Q: What does ML-DFT (PBEsol) give for BaY6O12 (space group R3)?
A: The K<sub>0</sub> is 124 GPa.

Q: What does ML-r²SCAN+rVV10 give for NaYScAgTe4 (space group P-1)?
A: The K<sub>0</sub> is 39.9 GPa.

Task: estimate the ML-r2SCAN meta-GGA result for MgNi<sub>9</sub>In<sub>2</sub> (space group P4/mmm, #123).
Answer: K<sub>0</sub> 163 GPa

Q: What does ML-r2SCAN meta-GGA give for Sc2ZrMoN4 (space group Cc)?
A: The K<sub>0</sub> is 248 GPa.

Q: What does ML-r²SCAN+rVV10 give for KPbLaBr<sub>6</sub> (space group P-31c, #163)?
A: The K<sub>0</sub> is 15.1 GPa.

Task: estimate the ML-r²SCAN+U result for V<sub>2</sub>O<sub>2</sub>(AsO<sub>4</sub>) (space group P2<sub>1</sub>2<sub>1</sub>2<sub>1</sub>, #19).
Answer: K<sub>0</sub> 132 GPa

Task: estimate the ML-r²SCAN+U result for Re<sub>5</sub>S<sub>6</sub>O<sub>2</sub> (space group P2<sub>1</sub>2<sub>1</sub>2<sub>1</sub>, #19).
Answer: K<sub>0</sub> 55 GPa

Q: What does ML-r2SCAN meta-GGA give for W<sub>7</sub>Mo<sub>24</sub>Ir (space group Fm-3m, #225)?
A: The K<sub>0</sub> is 288 GPa.